{"compound": "orthorhombic NbNiO4", "space_group": "C2221, No. 20", "method": "ML-hybrid DFT (HSE06)", "optical permittivity ε_opt": 7.1}
{"compound": "orthorhombic SnGeTe2Se2", "space_group": "Fmm2, No. 42", "method": "ML-r2SCANh", "optical permittivity ε_opt": 8}
{"compound": "orthorhombic YBiO3", "space_group": "Pnma, No. 62", "method": "ML-hybrid DFT (HSE06)", "optical permittivity ε_opt": 4.9}
{"compound": "hexagonal Tl3Ga9O2S13", "space_group": "P-6, No. 174", "method": "ML-hybrid DFT (HSE06)", "optical permittivity ε_opt": 5.3}
{"compound": "orthorhombic RbFeCl4", "space_group": "Pnma, No. 62", "method": "ML-r2SCAN+U+rVV10 and HSE06", "optical permittivity ε_opt": 2.7}
{"compound": "rhombohedral Ca3Sc2O6", "space_group": "R-3, No. 148", "method": "ML-DFT (r2SCAN)", "optical dielectric constant calculated with r2SCAN": 3.8}
{"compound": "SrMg2P2", "space_group": "P2/m", "method": "ML-hybrid DFT (HSE06)", "optical permittivity ε_opt": 6.7}
{"compound": "Mn4Zn5Ni6Bi5O30", "space_group": "P-1", "method": "ML-hybrid DFT (HSE06)", "optical permittivity ε_opt": 6.0}
{"compound": "tetragonal LiIO2F4", "space_group": "P-421m, No. 113", "method": "ML-hybrid DFT (HSE06)", "optical permittivity ε_opt": 2.3}
{"compound": "Rb2Mn3Se4", "space_group": "Ibam", "method": "ML-r2SCAN+rVV10 and HSE06", "optical permittivity ε_opt": 4.5}
{"compound": "monoclinic Ag3Ba2NbN4", "space_group": "C2/c, No. 15", "method": "ML-hybrid DFT (HSE06)", "optical permittivity ε_opt": 6.6}
{"compound": "triclinic LiZnBTe3", "space_group": "P-1, No. 2", "method": "ML-HSE06, on the structure from r2SCANh", "ion-clamped dielectric constant from the HSE06 hybrid functional": 6.1}
{"compound": "monoclinic V8Bi4Sb3AsO32", "space_group": "Cm, No. 8", "method": "ML-hybrid DFT (HSE06)", "optical permittivity ε_opt": 4.3}
{"compound": "C3H6AgClN4", "space_group": "P21", "method": "ML-DFT (r2SCAN)", "optical dielectric constant calculated with r2SCAN": 2.9}
{"compound": "triclinic SrSb2F12", "space_group": "P-1, No. 2", "method": "ML-r2SCAN and r2SCAN+rVV10", "optical permittivity ε_opt": 2.2}
{"compound": "tetragonal LaCeO2Cl2", "space_group": "P4mm, No. 99", "method": "ML-hybrid DFT (HSE06)", "optical permittivity ε_opt": 3.9}